* InGaP2(001) with a Pd2B overlayer: ML-r2SCAN γ_int 0.47 J/m²
* GaN(000-1) with a Ti3Ir overlayer: ML-r2SCAN γ_int -0.92 J/m²
* diamond(001) with a ScPd3 overlayer: ML-r2SCAN γ_int 4.20 J/m²
* 3C-SiC(110) with a Eu overlayer: ML-r2SCAN γ_int 1.16 J/m²
* AlAs(110) with a Nb3Au2 overlayer: ML-r2SCAN γ_int 0.93 J/m²
* ZnTe(110) with an AuCu3 overlayer: ML-r2SCAN γ_int 0.96 J/m²
* O-terminated diamond(110) with a LaPd5 overlayer: ML-r2SCAN γ_int 1.17 J/m²
* YCu2 on AlGaSb2(001): ML-r2SCAN γ_int -0.49 J/m²
* Pd2B on InAs(001): ML-r2SCAN γ_int 0.54 J/m²
* Ge(111) with a PdSb2 overlayer: ML-r2SCAN γ_int 0.67 J/m²
* AlP(001) with a Ca overlayer: ML-r2SCAN γ_int -1.76 J/m²
* GaN(10-10) with a Lu3Si5 overlayer: ML-r2SCAN γ_int 0.08 J/m²
* InP(001) with an AuAl2 overlayer: ML-r2SCAN γ_int 0.75 J/m²
* Ir on β-Ga2O3(-201): ML-r2SCAN γ_int 2.73 J/m²
* SiGe(001) with a RhTe2 overlayer: ML-r2SCAN γ_int 0.58 J/m²
* GaP(001) with a Nb3Os overlayer: ML-r2SCAN γ_int 0.53 J/m²